Q: What does ML-r2SCAN+rVV10 give for Ba8Bi5At (I-4) (at 300 K)?
A: The κL (isotopically pure) is 0.7 W m-1 K-1.

Task: estimate the ML-r2SCAN meta-GGA result for Te4As3P9Se8 (P2).
Answer: average LTC at 300 K excluding isotope scattering, from r2SCAN Boltzmann transport calculations 1.3 W m-1 K-1

Task: estimate the ML-r2SCAN+rVV10 result for SSe2Sr (P-42_1m, tetragonal).
Answer: average LTC at 300 K excluding isotope scattering, from r2SCAN Boltzmann transport calculations 1.2 W m-1 K-1

Q: What does ML-r2SCAN meta-GGA give for BeNOTl (P-1, triclinic) (at 300 kelvin)?
A: The κL (isotopically pure) is 5 W m-1 K-1.

Q: What does ML-r2SCAN+rVV10 give for ClFITl3 (P2_1/m, monoclinic) (at 300 kelvin)?
A: The κL (isotopically pure) is 0.4 W m-1 K-1.

Task: estimate the ML-r2SCAN meta-GGA result for ordered Si0.5Sn0.25Ge0.25 (Cmcm, orthorhombic).
Answer: average LTC at 300 K excluding isotope scattering, from r2SCAN Boltzmann transport calculations 31 W m-1 K-1

Q: What does ML-r2SCAN+rVV10 give for CdMgTe2 (P-4m2)?
A: The average LTC at 300 K excluding isotope scattering, from r2SCAN Boltzmann transport calculations is 6 W m-1 K-1.

Q: What does ML-r2SCAN meta-GGA give for Bi3CuGa2O8 (Ima2, orthorhombic) (at 300 kelvin)?
A: The κL (isotopically pure) is 1.6 W m-1 K-1.